Estimated by a model fitted to DFT

N on O's site next to Ta on Ga's site in beta-Ga2O3 (C2/m) was studied in ML-HSE06, where its pairing energy for Fermi level at the host's own trapped hole's level (positive means attraction) equals -3.17 eV.
A complex of a chlorine atom occupying an oxygen lattice site and a hydrogen interstitial (Cl_O–H_i) in sinoite (disilicon dinitride oxide) was studied in ML-predicted HSE06, where its pairing energy for neutral pair from neutral constituents (positive means attraction) equals 3.7 eV.
Within surrogate HSE06, a complex of an arsenic atom occupying a cerium lattice site and a silicon atom occupying an oxygen lattice site (As_Ce–Si_O) in ceria (ceric oxide) (Fm-3m) (remark: shallow levels aren't counted) is found to have an E(+/−) - E_VBM of 2.54 eV.
Sb migration by the vacancy mechanism in W (Im-3m) (bcc, on W's site, paired with a vacancy of W) was studied in ML-predicted r2SCAN, where its migration barrier equals 2.31 eV.
Sn on Si's site next to interstitial Fe in diamond cubic Si (Fd-3m) was studied in estimated HSE06 (remark: shallow levels aren't counted), where its E(+/0) - E_VBM equals 0.79 eV.
Na migration by the interstitial mechanism in YOF (R-3m) (rhombohedral, charge +1) was studied in surrogate r2SCAN, where its migration barrier equals 1.4 eV.
F on Si's site next to interstitial Cu in 4H-SiC (P63mc) was studied in estimated HSE06, where its pairing energy for neutral pair from neutral constituents (positive means attraction) equals 3.02 eV.
B on Ge's site next to Sc on Ge's site in α-quartz GeO2 (P3121) was studied in ML-estimated HSE06, where its pairing energy for (B_Ge-Sc_Ge)^•• formed from B_Ge^• + Sc_Ge^• (positive means attraction) equals 1.02 eV.